compound	symmetry	method	Abbe number Vd
Tl4BaMn3F12	Im-3m, No. 229	ML-r2SCAN shifted to the HSE06 gap	33.8
Na4NBr	C222_1, No. 20	ML-r2SCAN shifted to the HSE06 gap	7.6